Estimates, from a fitted model

Table. ML-estimated Poissons ratio.
Hf3Ni2 (space group P4/mbm) 0.34
SeH6C6As4 0.30
FCl 0.28
Sm2GeO5 0.28
Ti2AlC0.3N0.7 0.20
Y2Te3 (yttrium(III) telluride) (space group Ia-3) 0.25
Na5HoS4 0.25
Zr2.1Ni2Sn0.9 0.31